Machine-learning estimates, not calculations

{"formula": "Si", "case": "Pd–Cl complex (Pd_Si–Clᵢ)", "xc": "estimated HSE06", "pairing energy (neutral pair from neutral constituents, > 0 is attractive) [eV]": 1.47}
{"formula": "CuAu-I ordered InGaAs2", "sg": "P-4m2", "case": "Be on Ga's site next to Hf on Ga's site, an ordered alloy", "xc": "surrogate HSE06", "pairing energy (Be_Ga′ + Hf_Ga• ⇌ (Be_Ga-Hf_Ga)×, > 0 is attractive) [eV]": 0.31}
{"formula": "monoclinic ZrO₂", "case": "Ba–La complex (Ba_Zr–La_Zr)", "xc": "ML-estimated HSE06", "pairing energy (Ba_Zr× + La_Zr× ⇌ (Ba_Zr-La_Zr)×, > 0 is attractive) [eV]": 0.63}
{"formula": "GaN", "case": "nitrogen divacancy (V_N–V_N)", "xc": "ML-predicted HSE06", "pairing energy (neutral pair from neutral constituents, > 0 is attractive) [eV]": 1.07}
{"formula": "4H-SiC", "case": "Si–vacancy complex (Si_C–V_Si)", "xc": "ML-predicted HSE06", "pairing energy (Si_C× + V_Si′ ⇌ (Si_C-V_Si)′, > 0 is attractive) [eV]": 2.44}
{"formula": "BN", "sg": "F-43m", "case": "F on N's site next to Ga on B's site", "xc": "ML-HSE06", "pairing energy (F_N• + Ga_B× ⇌ (F_N-Ga_B)•, > 0 is attractive) [eV]": 1.33}
{"formula": "c-BAs", "case": "Ta–Ta complex (Ta_B–Ta_B)", "xc": "ML-HSE06", "pairing energy (neutral pair from neutral constituents, > 0 is attractive) [eV]": 0.52}
{"formula": "HfZrO4", "sg": "Pc", "case": "vacancy of O next to interstitial Na, an ordered alloy", "xc": "estimated HSE06", "pairing energy (neutral pair from neutral constituents, > 0 is attractive) [eV]": 1.17}